Crystal & Space group & Functional & Shear modulus [GPa] \\
\hline
Zn$_3$In$_2$N$_4$ & R$\bar{3}$m & ML-DFT-r2SCAN & 55 \\
CaPdAs & P-62m & ML-DFT-r2SCAN & 38.9 \\